Surrogate-model predictions

zincite (ZnO), interstitial vanadium atom complexed with Cu replacing Zn / ML-predicted HSE / complex binding energy (Cu_Zn^0 + vanadium_i^+ → (Cu_Zn–vanadium_i)^+, energy released on pairing) 1.08 eV
wurtzite GaN in P63mc, No. 186, interstitial Cr atom complexed with F replacing N / estimated HSE (remark: shallow levels aren't counted) / trap level E_t − E_v (+/0) 2.63 eV
cubic CeO2, interstitial Cr atom complexed with Sc replacing Ce / estimated HSE (remark: shallow levels aren't counted) / trap level E_t − E_v (+/0) 2.72 eV
zinc-blende GaAs in F-43m, No. 216, Ga-site vacancy complexed with Zr replacing Ga / surrogate HSE / complex binding energy (Zr_Ga^+ + V_Ga^- → (Zr_Ga–V_Ga)^0, energy released on pairing) 0.54 eV
monoclinic InGaZnO4 (indium gallium zinc oxide) in P2/m, No. 10, Ti replacing Zn complexed with Ge replacing In, chemically ordered alloy / surrogate HSE / complex binding energy (Ge_In^+ + Ti_Zn^2+ → (Ge_In–Ti_Zn)^3+, energy released on pairing) -0.5 eV
BN in F-43m, Be on B's site next to Y on B's site / ML-predicted HSE / complex binding energy (Be_B^- + Y_B^0 → (Be_B–Y_B)^-, energy released on pairing) -0.12 eV
monoclinic ZrO2 in P21/c, Be on Zr's site next to interstitial C / ML-predicted HSE (remark: shallow levels aren't counted) / trap level E_t − E_v (2-/4-) 4.42 eV
β-Ga2O3 in C2/m, Mo on Ga's site next to interstitial N / ML-predicted HSE / complex binding energy (E_F at the CBM, energy released on pairing) 0.53 eV